Predictions of a model fitted to DFT for real and hypothetical materials.

We ran ML-r²SCAN on the (11-20) face of rhombohedral In₂AsP (space group R3m) and found that its E_surf is 0.64 J/m².

When the (11-1) face of triclinic CuSO₄ (space group P-1) is calculated with ML-r²SCAN, the E_surf is 0.32 J/m².

We ran ML-r²SCAN on the (201) surface of Nd3Nb3SiRu3C3O20 (space group P-1) and found that its E_surf is 0.96 J/m².

We ran ML-r2SCAN+rVV10 on the (110) surface of KAgAl2S4 (space group I-4) and found that its E_surf is 0.67 J/m².

When the (001) face of orthorhombic BaSm₂S₄ (space group Pnma) is calculated with ML-r²SCAN, the E_surf is 0.63 J/m².

When the (001) face of monoclinic Mg₅CrS₆ (space group C2/m) is calculated with ML-r²SCAN, the E_surf is 0.66 J/m².

When the (11-21) face of hexagonal BaGa₄Al (space group P-6m2) is calculated with ML-r²SCAN, the E_surf is 0.56 J/m².

We ran ML-r²SCAN on the (100) face of tetragonal CdZnSi₂Sb₄ (space group I-4) and found that its E_surf is 0.62 J/m².